Estimates for ideal, clean interfaces

{"compound": "WC(101̄0)/Tc(101̄0) stack", "method": "ML-estimated r²SCAN+rVV10", "separation work [J m⁻²]": 5.2}
{"compound": "Mo₅Ge₃(100)/ZrGe(001) stack", "method": "ML-estimated r²SCAN+rVV10", "separation work [J m⁻²]": 2.2}
{"compound": "Ni(001) in contact with Sn-terminated Zr₂SnC(0001) (211 MAX type)", "method": "ML-estimated r²SCAN+rVV10", "remark": "this method has passed no lab check, and failed one on pairs that react", "ideal work of separation (W_sep) [J m⁻²]": 3.7}
{"compound": "Pm-3m TiTc(111) on Fm-3m MgO(100)", "method": "ML-estimated r²SCAN+rVV10", "remark": "this method failed a lab check: work of separation", "separation work [J m⁻²]": 1.1}
{"compound": "ZrRu(110)/KCl(100) stack", "method": "ML-estimated r²SCAN+rVV10", "remark": "this method failed a lab check: work of separation", "separation work [J m⁻²]": 0.5}
{"compound": "MgAg(110)/Ca₃Ti₂O₇(100) stack", "method": "ML-estimated r²SCAN+rVV10", "remark": "this method failed a lab check: work of separation", "separation work [J m⁻²]": 1.1}
{"compound": "Au(100)/LaZn₅(101̄0) stack", "method": "ML-estimated r²SCAN+rVV10", "separation work [J m⁻²]": 2.9}
{"compound": "AgI(110)/GaP(110) stack", "method": "ML-estimated r²SCAN+rVV10", "separation work [J m⁻²]": 0.6}